Surrogate-model predictions

NbSi2(10-10) [P6_222]/HfTe2(0001) [P-3m1] stack
functional: ML-r2SCAN+rVV10
work of separation: 1.1 J/m²